Calculated results with some random noise added

Task: estimate the approximate HSE06 result for a Hf vacancy in polar orthorhombic HfO2 (remark: v_Hf(-4) may not be converged; v_Hf can rearrange into a lower defect).
Answer: E(-2/-4) − E_VBM 2.68 eV

Q: What does approximate HSE06 give for a complex of Mg substituting for Al and the O vacancy in theta-Al2O3 (space group C2/m)?
A: The binding energy (positive if they attract) (Fermi level at the conduction band's bottom) is 0.11 eV.

Task: estimate the approximate HSE06 result for the O interstitial next to the Hf-on-Zr substitution in monoclinic ZrO2 (space group P21/c).
Answer: thermodynamic 0/-2 level above the valence band 2.48 eV

Task: estimate the approximate HSE06 result for the C_N-Si_Al pair in wurtzite AlN.
Answer: binding energy for all-neutral constituents 5.26 eV

Q: What does approximate HSE06 give for the Ga_Si substitutional defect immediately neighbouring a single F atom replacing C in 4H-SiC?
A: The binding energy (positive if they attract) (F_C(+3) + Ga_Si(-1) → F_C–Ga_Si(+2)) is 2.61 eV.

Q: What does approximate HSE06 give for the first-neighbour pair formed by interstitial Cu and a single B atom replacing Si in alpha-quartz SiO2 (space group P3221)?
A: The charge-conserving binding energy for B_Si(-1) + Cu_i(+1) → B_Si–Cu_i(0) is 1.51 eV.

Q: What does approximate HSE06 give for substitutional Cd on the In sublattice next to S substituting for P in zinc-blende InP?
A: The equilibrium binding energy at mid-gap is 0.51 eV.

Task: estimate the approximate HSE06 result for a vacancy of Y next to interstitial H in bixbyite Y2O3 (remark: the host may rearrange around v_Y–H_i(+1)).
Answer: binding energy for v_Y(0) + H_i(+1) → v_Y–H_i(+1) 1.28 eV

Q: What does approximate r2SCAN give for the -3 state of the Ta_Ti–V_Ti complex in TiO2 (anatase) (remark: The r2SCAN search in 96 sites also met a path whose top is at only about 2.3 eV)?
A: The kinetic barrier to long-range diffusion (along [1 0 0]) is 2.81 eV.

Q: What does approximate HSE06 give for a carbon atom occupying an oxygen site paired with a Ca_Ga substitution in beta-Ga2O3 (space group C2/m) (remark: the host may rearrange around C_O–Ca_Ga(+1); the host may rearrange around C_O(+2))?
A: The energy lowering upon pairing, C_O(+2) + Ca_Ga(-1) → C_O–Ca_Ga(+1) is 0.91 eV.

Q: What does approximate r2SCAN give for Zn migration by the vacancy mechanism in Al (space group Fm-3m) (fcc, on Al's site, paired with a vacancy of Al)?
A: The migration barrier (in all three dimensions) is 1.05 eV.

Task: estimate the approximate HSE06 result for a C_S substitution paired with Ta replacing a Mo atom in bulk 2H-MoS2.
Answer: complex binding energy for total charge -2 -0.46 eV

Q: What does approximate HSE06 give for Si on Ga's site next to a vacancy of In in crystalline InGaZnO4, with Ga and Zn ordered in rows (remark: Si_Ga–v_In can rearrange into a lower defect)?
A: The pair binding energy for a Fermi level at the conduction band's bottom is 1.12 eV.

Task: estimate the approximate HSE06 result for N on P's site next to O on P's site in cubic GaP.
Answer: binding energy (positive if they attract) (between neutral defects) 0.3 eV

Task: estimate the approximate HSE06 result for a nearest-neighbor pair of the N vacancy and a C atom occupying a Ga site in hexagonal GaN (remark: C_Ga–v_N can rearrange into a lower defect).
Answer: transition level above valence band (+1/0) 3.41 eV

Q: What does approximate HSE06 give for Hf on Si's site next to Si on N's site in β-Si3N4 (remark: Hf_Si–Si_N(+4) may not be converged; Hf_Si–Si_N(+3) may not be converged)?
A: The transition level above valence band (+4/+3) is 0.64 eV.

Task: estimate the approximate HSE06 result for As on the Ga site paired with a Zn atom occupying a Ga site in zinc-blende GaAs.
Answer: 0/-1 level below the conduction band minimum 0.35 eV

Task: estimate the approximate HSE06 result for Ca on In's site in bixbyite In2O3 (space group Ia-3).
Answer: transition level above valence band (0/-1) 0.47 eV

Task: estimate the approximate HSE06 result for the nearest-neighbour configuration of B on the Si sublattice and a single Zn atom replacing Si in diamond cubic Si (space group Fd-3m).
Answer: transition level above valence band (0/-1) 0.46 eV